YMgAl in P6_3/mmc, hexagonal; ML-DFT (r2SCAN); density 3.3 g cm⁻³
Hf2In2GaCu3 in I4/mmm; ML-DFT (r2SCAN); intensity reflection coefficient at 633 nm 53 %